Machine-learning estimates, not calculations

tetragonal lanthanum copper oxysulfide (001) on tetragonal AgLaOS(102) was studied in ML-estimated r2SCAN+rVV10, where its W_sep equals 1.47 J/m^2.
Within ML-estimated r2SCAN+rVV10, P63/mmc Co(0001) on P-6m2 MoP(0001) is found to have a W_sep of 4.87 J/m^2.
Within ML-estimated r2SCAN+rVV10, hexagonal cadmium(10-10) on bcc tungsten(110) is found to have a W_sep of 2.91 J/m^2.
Within ML-estimated r2SCAN+rVV10, fcc gold(111) on A15 Nb3Te(110) is found to have a W_sep of 4.23 J/m^2.
hexagonal lead iodide (0001) on cubic tin telluride (111) was studied in ML-estimated r2SCAN+rVV10, where its W_sep equals 0.24 J/m^2.
Within ML-estimated r2SCAN+rVV10, Sc(0001) on MoB2(01−12) (rhombohedral MoB2 structure) (remark: this method has passed no lab check, and failed one on pairs that react) is found to have a W_sep of 4.16 J/m^2.
P21/m Ir4Si5(001) on P4/nmm LaOF(001) was studied in ML-estimated r2SCAN+rVV10 (remark: this method failed a lab check: work of separation), where its W_sep equals 1.45 J/m^2.
an antimony(0001) coating on Si-terminated A15-type trivanadium silicide (111) was studied in ML-estimated r2SCAN+rVV10 (remark: this method has passed no lab check, and failed one on pairs that react), where its W_sep equals 1.52 J/m^2.
Within ML-estimated r2SCAN+rVV10, Pm-3n Nb3Sn(110) on F-43m AlSb(110) (remark: this method failed a lab check: work of separation) is found to have a W_sep of 3.15 J/m^2.
Within ML-estimated r2SCAN+rVV10, tetragonal strontium disulfide (001) on PbFCl-type barium hydride chloride (001) is found to have a W_sep of 0.43 J/m^2.
Within ML-estimated r2SCAN+rVV10, orthorhombic zirconium digermanide (021) on bcc tantalum(110) is found to have a W_sep of 3.6 J/m^2.
bcc tantalum(110) on monoclinic hafnium oxide (10-1) was studied in ML-estimated r2SCAN+rVV10 (remark: this method failed a lab check: work of separation), where its W_sep equals 2.15 J/m^2.